# Output of a DFT surrogate for known or invented materials

Be2SiS2F4(100) [No. 72] by ML-r2SCAN => E_vac − E_VBM 6.83 eV
CaGaSi3 [I4mm], Si migration by the interstitial mechanism, path: the easiest by ML-r2SCAN on a learned potential's paths => barrier height for migration 0.29 eV
Ce(111) bonded to LaScO3(100) (orthorhombic perovskite structure) by ML-r2SCAN+rVV10 (remark: this method failed a lab check) => interfacial work of separation 1.67 J m⁻²
AuCuPd2Sc4 [No. 2] by ML-r2SCAN => plasma energy 4.38 eV
P6222 NbGe2(10-10) on C2/c MgGeO3(110) by ML-r2SCAN+rVV10 with HSE06 band edges (remark: this method failed a lab check) => electron injection barrier 0.32 eV
P21/m MoTe2(001) on I41/amd NbBO4(100) by ML-r2SCAN+rVV10 with HSE06 band edges (remark: this method failed a lab check) => electron injection barrier 0.55 eV
Al(111) bonded to La2SiO5(100) (X1 oxyorthosilicate structure) by ML-r2SCAN+rVV10 (remark: this method failed a lab check) => interfacial work of separation 0.99 J m⁻²
a-Co0.46Fe0.29B0.25 by ML-r2SCAN (remark: a learned potential made the glass; the modulus is about 15% above a fully relaxed glass's) => Young's modulus E 192 GPa
RbCu3Te2 [P-421m] by ML-G0W0 with spin-orbit coupling => predicted band-gap energy 1.09 eV
TiZrO3 [No. 29] by ML-r2SCAN+U => bulk elastic modulus 191 GPa
Ta2GeTe4 [No. 14] by ML-r2SCAN+rVV10 => bulk elastic modulus 39.6 GPa
LiSe2O8 [No. 12] by ML-PBEsol+U => electronic dielectric constant 3.84
Co14Fe15InTa3Zr7 [No. 123] by ML-r2SCAN => bulk elastic modulus 165 GPa
LaAl0.25Lu0.75O3/NaSbO3 heterojunction, (001) orientation, at the in-plane lattice constant of BiScO3 by an ML model of a dielectric-dependent hybrid + spin-orbit coupling (remark: this method failed a lab check) => band offset CBM(NaSbO3) − CBM(LaAl0.25Lu0.75O3) -4.04 eV
Si0.625Ge0.25Sn0.125/GeSn (Sn fraction 0.03125) heterojunction, (001) orientation, at the in-plane lattice constant of Si0.65625Ge0.34375 by ML-HSE06 + spin-orbit coupling (remark: this method failed a lab check) => band offset CBM(Ge0.96875Sn0.03125) − CBM(Si0.625Ge0.25Sn0.125) 0.27 eV
K2FrSbS4 [No. 121] by ML-r2SCAN+rVV10 => effective hole mass 2.70 m_0